Estimates, from a fitted model

Columns: ML-estimated volume per atom [Å³/atom]; ML-estimated Young's modulus [gigapascals]; ML-estimated formation enthalpy [eV/atom]; ML-estimated thermal conductivity λ [W/(m K)]; ML-estimated bulk modulus [GPa]
Cs2SiTeSe2, 38.4 16.9 -1.09 0.52 14
ScKI4 (#14), 41.0 16.6 -1.49 0.66 12
AgIn7PBrO7, 16.89 100 -1.44 2.14 100
Co4Zr3MgSi8, 14.23 251 -0.67 9.1 160
BH7C4N2Tl2F2, 12.19 19.7 -0.44 1.20 18
chromium molybdate, 15.37 81 -2.07 3.39 57
TiMnPr2O6, 12.49 187 -3.33 2.41 160
In2SiO5, 12.34 164 -2.38 6.0 130
La2MgRuO6, 12.29 166 -2.91 3.07 150
Fe2SrH16Br6O8, 13.48 27.4 -1.13 1.38 24
SmMn2CoH7, 8.82 118 -0.33 3.37 70
Ga2Ba2SiH2O8, 13.33 95 -2.56 1.91 74
W2Y, 19.85 173 0.04 21.3 170
CeFeP0.6As0.4O, 16.29 136 -2.04 3.53 100
P4/ncc Gd2ZnO4, 14.38 142 -3.20 3.15 120
SrK2Se2, 33.9 33.0 -1.72 2.40 25
GdAs2, 22.4 105 -1.07 2.29 75
Ru2Li, 14.22 158 0.11 33.9 170
Ca2Cd3In4, 25.3 59 -0.35 40.9 45
CuMoOCl2, 17.46 60 -1.18 2.67 45
CrMnNa3S8, 22.3 34.6 -0.87 1.26 28
Tb2HoClO4, 16.35 120 -3.70 3.10 100
C3FHfNO6P2, 17.09 42.2 -1.82 3.90 28
Os16C4Cl23, 20.7 45.1 -0.24 3.89 47